{"formula": "monoclinic ZnSi3C3O13", "sg": "C2/c, monoclinic", "xc": "ML-r2SCAN", "hole Fröhlich coupling constant": 8.6}
{"formula": "BaSrLaBiO6", "sg": "P21", "xc": "ML-r2SCAN", "hole Fröhlich coupling constant": 5.7}
{"formula": "tetragonal AgBSe2", "sg": "I-42d, tetragonal", "xc": "ML-r²SCAN+rVV10 and r²SCAN", "hole Fröhlich coupling constant": 0.39}
{"formula": "CsDyGeS4", "sg": "P212121", "xc": "ML-r²SCAN+rVV10 and r²SCAN", "hole Fröhlich coupling constant": 3.7}
{"formula": "orthorhombic Ba2Ga2O5", "sg": "Ima2, orthorhombic", "xc": "ML-r2SCAN", "hole Fröhlich coupling constant": 4.5}
{"formula": "hexagonal LiMgAs", "sg": "P6_3/mmc, hexagonal", "xc": "ML-r2SCAN", "hole Fröhlich coupling constant": 1.11}
{"formula": "triclinic Ca2Zn7F18", "sg": "P-1, triclinic", "xc": "ML-r2SCAN", "hole Fröhlich coupling constant": 14.6}
{"formula": "Cs2AcF5", "sg": "Pnma", "xc": "ML-r²SCAN+rVV10 and r²SCAN", "hole Fröhlich coupling constant": 21.1}
{"formula": "monoclinic Ba2BeSbP", "sg": "P2_1/m, monoclinic", "xc": "ML-r²SCAN+rVV10 and r²SCAN", "hole Fröhlich coupling constant": 0.96}
{"formula": "rhombohedral Na2TiF6", "sg": "R3m, rhombohedral", "xc": "ML-r2SCAN", "hole Fröhlich coupling constant": 15.3}
{"formula": "BiScSe3", "sg": "R3m", "xc": "ML-r²SCAN+rVV10 and r²SCAN", "hole Fröhlich coupling constant": 1.24}
{"formula": "orthorhombic Ca4TeS3", "sg": "Cmmm, orthorhombic", "xc": "ML-r²SCAN+rVV10 and r²SCAN", "hole Fröhlich coupling constant": 1.64}